Output of a DFT surrogate for possibly hypothetical materials (not simulated directly)

With ML-r²SCAN with HSE06 band edges, we obtain for a missing Tb atom in monoclinic terbium tantalate (TbTaO4) (P21) (in the growth limit that most favours this defect) (remark: further charges may be stable) an energy of formation for net charge +1 with the electron chemical potential at the VBM of 4.56 eV.
With ML-r²SCAN with HSE06 band edges, we obtain for a substitutional H impurity at the O site in orthorhombic Ca6Ga2FeSb3O18 (C2221) (in the growth limit that most favours this defect) (remark: further charges may be stable) an energy of formation for net charge +1 with the electron chemical potential at the VBM of -0.84 eV.
Calculations on a H interstitial defect in monoclinic InAl2As3 (Cc) (in the growth limit that most favours this defect) with ML-r²SCAN+rVV10 with HSE06 band edges (remark: further charges may be stable) yield an energy of formation for net charge +1 with the electron chemical potential at the VBM of 1.13 eV.
With ML-r²SCAN with HSE06 band edges, we obtain for a substitutional Nb impurity at the Ti site in monoclinic Ti(SeO3)2 (P21/c) (in the growth limit that most favours this defect) (remark: further charges may be stable) an energy of formation for net charge +1 with the electron chemical potential at the VBM of -1.84 eV.
With ML-r²SCAN with HSE06 band edges, we obtain for F on Te's site in Be5Te3Se2 (I-4m2) (in the growth that favours it most) (remark: further charges may be stable) an energy of formation for net charge +1 with the electron chemical potential at the VBM of 1.05 eV.
With ML-r²SCAN+rVV10 with HSE06 band edges, we obtain for a substitutional Mg impurity at the Y site in orthorhombic Ba2YAlTe5 (Cmc21) (in the growth limit that most favours this defect) (remark: further charges may be stable) an energy of formation for net charge +1 with the electron chemical potential at the VBM of 0.89 eV.
With ML-r²SCAN with HSE06 band edges, we obtain for a missing Sb atom in cubic TaPtSb (F-43m) (in the growth limit that most favours this defect) (remark: further charges may be stable) an energy of formation for net charge +1 with the electron chemical potential at the VBM of 3.67 eV.
Calculations on a substitutional Nb impurity at the Zr site in monoclinic zirconium titanate (ZrTiO4) (P2/c) (in the growth limit that most favours this defect) with ML-r²SCAN with HSE06 band edges (remark: further charges may be stable) yield an energy of formation for net charge +1 with the electron chemical potential at the VBM of -2.47 eV.
Calculations on a H interstitial defect in orthorhombic BaZnSnS4 (Fdd2) (in the growth limit that most favours this defect) with ML-r²SCAN+rVV10 with HSE06 band edges (remark: further charges may be stable) yield an energy of formation for net charge +1 with the electron chemical potential at the VBM of -0.43 eV.
With ML-r²SCAN with HSE06 band edges, we obtain for a missing Si atom in tetragonal titanium orthosilicate (TiSiO4) (I-42m) (in the growth limit that most favours this defect) (remark: further charges may be stable) an energy of formation for net charge +1 with the electron chemical potential at the VBM of 5.03 eV.
Calculations on interstitial H in Cd3SiO5 (P4/nmm) (in the growth that favours it most) with ML-r²SCAN with HSE06 band edges (remark: further charges may be stable) yield an energy of formation for net charge +1 with the electron chemical potential at the VBM of -1.94 eV.
Calculations on a substitutional Lu impurity at the Ba site in monoclinic barium germanate (BaGeO3) (C2/c) (in the growth limit that most favours this defect) with ML-r²SCAN with HSE06 band edges (remark: further charges may be stable) yield an energy of formation for net charge +1 with the electron chemical potential at the VBM of -2.22 eV.